Approximate values from a learned model for real and hypothetical materials.

| compound | symmetry | theory | elastic shear modulus [GPa] |
|---|---|---|---|
| Mg2Nb2O7 | C2/m | ML-r2SCAN | 35.1 |